Estimates from a network trained on simulations for real and hypothetical materials (not simulated directly)

Calculations on RuWP (space group Pnma) with ML-r2SCAN yield a mean interband ε2 from 800 to 2500 nm of 28.

With ML-r2SCAN, we obtain for SnNi$_{12}$Ti$_{3}$ (space group P4/mmm) a rms Fermi velocity of 3.0 ×10⁵ m/s.

Calculations on KSr2AgO4 (space group P4/mmm) with ML-r2SCAN yield an electron mass (along c) of 5 m_e.

Calculations on SrSO3 (space group Pnma) with ML-r2SCAN yield a gap slope with pressure of -6 meV/GPa.